ML-r²SCAN+rVV10 gives CaTi2CuBr2O5 (F-43m, no. 216) a mh* of 1.62 mₑ. ML-r²SCAN+rVV10 gives SrCaCdAs2 (Cmc21, no. 36) a mh* of 0.43 mₑ. ML-r²SCAN+U gives Cu2CoSiO5 (C2/m, no. 12) a mh* of 6.5 mₑ. ML-r²SCAN+U gives Sr7Cu4Tc6O21 (C2/m) a mh* of 3.6 mₑ. ML-r²SCAN+U predicts that NaMn2FeO6 (P63/mcm) has a mh* of 5.7 mₑ. ML-r²SCAN+rVV10 gives ordered CsGa0.5Al0.5Te2 (C2/c, no. 15) a mh* of 1.09 mₑ. ML-r²SCAN+rVV10 gives BaAu2GeSe3S (P1, no. 1) a mh* of 0.45 mₑ. ML-r²SCAN gives Mg2Cu2Ru2F17 (P21, no. 4) a mh* of 22.2 mₑ. ML-r²SCAN gives NaPrS2 (R-3m, no. 166) a mh* of 1.28 mₑ. ML-r²SCAN gives TlCr3O5 (C2/m, no. 12) a mh* of 4.4 mₑ. ML-r²SCAN+rVV10 predicts that Ta7NbC8N24 (Cmc21) has a mh* of 2.64 mₑ. ML-r²SCAN predicts that LaVCu2PNO11 (Cm) has a mh* of 9.8 mₑ.